Estimates from a network trained on simulations for known or invented materials (not simulated directly).

When GaO3Sb (space group Cc) is calculated with ML-r2SCAN (remark: without LO-TO splitting), the maximum zone-center phonon frequency (no LO-TO splitting) is 789 cm⁻¹.

We ran ML-r2SCAN+rVV10 with HSE06 band edges on P63/mmc Pt2Si3(0001) on P42/nmc ZrO2(001) (remark: this method failed a lab check) and found that its n-SBH is 1.0 eV.

When B3Be6Co9Fe6Si2 (space group P1) is calculated with ML-r2SCAN, quasi-harmonic to first order, the average linear CTE at 300 K (r2SCAN) is 9 ppm/K.

We ran ML-r2SCAN on Ba2CuP2Pd (space group P-6m2) and found that its bulk modulus B0 is 70 GPa.

We ran ML-r2SCAN+rVV10 on melt-quenched amorphous Zr0.62Mg0.22Ti0.16O1.78 (remark: a learned potential made the glass) and found that its formation energy relative to the pure elements is -3.5 eV per atom.

We ran ML-r2SCAN with HSE06 band edges on N incorporated on the O sublattice in O6SnSrTe (space group P312) (remark: further charges may be stable) and found that its (+1/0) thermodynamic transition level above the valence band edge is 1.3 eV.

We ran ML-HSE06 with spin–orbit coupling on the interface of AlxGa1−xP (x = 0.25) with Al0.6875Ga0.3125As0.6875Sb0.3125, pseudomorphic on Ge(110) (remark: this method failed a lab check) and found that its valence band lineup (first layer measured from the second layer) is -0.7 eV.

When Al2Pt4Sn3Sr12Zn3 (space group Pmm2) is calculated with ML-r2SCAN, the ωp is 2.2 eV.

When Fm-3m Al(100) on C2221 Y3TaO7(110) is calculated with ML-r2SCAN+rVV10 (remark: this method failed a lab check), the work of separation per unit area is 1.2 J/m^2.

When the (111) surface plane of Ba6CuPt (space group Amm2) is calculated with ML-r2SCAN, the γ_surf is 0.3 J/m^2.

We ran ML-r2SCAN on melt-quenched amorphous Y0.69P0.17Sr0.08Al0.06O1.63 (remark: a learned potential made the glass) and found that its static dielectric constant ε0 is 15.

We ran ML-r2SCAN on a neutral N vacancy in GaHf5N8 (space group F-43m) (nitrogen-rich environment) and found that its E_f is -0.6 eV.